formula, symmetry, theory, bare intraband plasma frequency ħω_p [eV]
GaSi₂Ge, "P6₃/mmc, No. 194", ML-r2SCAN meta-GGA, 4.29
Ba₂AgPd, "P2₁/m, No. 11", ML-r2SCAN meta-GGA, 3.46
Ba₆Bi₂ON, "Fm3̄m, No. 225", ML-r²SCAN+rVV10, 2.84
Zr₄Nb₂GaAu₂N, "Pm, No. 6", ML-r2SCAN meta-GGA, 2.63
Mg₂Fe, "P6₃/mmc, No. 194", ML-r2SCAN meta-GGA, 3.78
NbAgZn₂, "P4/mmm, No. 123", ML-r2SCAN meta-GGA, 5.59
Sr₄Ca₃In₆PdAu₁₉, "P4̄m2, No. 115", ML-r2SCAN meta-GGA, 3.90
Ti₂MoPb, "P4/mmm, No. 123", ML-r2SCAN meta-GGA, 3.98
LaCa₉Ga₃, "C2/m, No. 12", ML-r2SCAN meta-GGA, 1.65
La4Rh3P, Pmm2, ML-r2SCAN meta-GGA, 2.16
Sr₃Cr₄Cu₅Ni₂₂, "P1, No. 1", ML-r2SCAN meta-GGA, 2.12
Tb₅Y₈Bi₃Te₁₀S, "R3̄m, No. 166", ML-r²SCAN+rVV10, 3.29
LaSrMg₂In₂, "P3̄m1, No. 164", ML-r2SCAN meta-GGA, 3.18
YIn, P4/mmm, ML-r2SCAN meta-GGA, 4.12
Pa₂Fe₃Co, "P6₃/mmc, No. 194", ML-r2SCAN meta-GGA, 2.60
Ba₃Pt₂Si₂, "C2/m, No. 12", ML-r2SCAN meta-GGA, 2.88
Bi₃YbSe₂, "Immm, No. 71", ML-r²SCAN+rVV10, 3.10
MgAg3Sn, P21/m, ML-r2SCAN meta-GGA, 5.84
Ru₂FeCo, "R3m, No. 160", ML-r²SCAN+rVV10, 4.62
ZnSn2Pd4Rh, F-43m, ML-r2SCAN meta-GGA, 6.33
phosphorus, "P6₃/mmc, No. 194", ML-r2SCAN meta-GGA, 2.00
Pd₂Ir₉La, "P4/mmm, No. 123", ML-r2SCAN meta-GGA, 4.66
Mg8RhIr2, P4/mmm, ML-r2SCAN meta-GGA, 4.79
SrCa₂Ga₂Sn₂, "Fmmm, No. 69", ML-r2SCAN meta-GGA, 2.70
Rh₁₀GeP₄, "R3̄m, No. 166", ML-r2SCAN meta-GGA, 6.16
Y₂Mn₂Co₉Pd₆, "I4/mmm, No. 139", ML-r2SCAN meta-GGA, 3.68
La₆Au₅In, "Immm, No. 71", ML-r2SCAN meta-GGA, 3.74
ZrRhIn₅, "P4/mmm, No. 123", ML-r2SCAN meta-GGA, 4.95
SrZn₂Si₂, "I4/mmm, No. 139", ML-r2SCAN meta-GGA, 4.06
MgZr₃Ru₄, "R3̄m, No. 166", ML-r2SCAN meta-GGA, 4.98
LaMg₂GaSi, "I4mm, No. 107", ML-r2SCAN meta-GGA, 3.80
NiAg3Bi8, R-3, ML-r²SCAN+rVV10, 4.53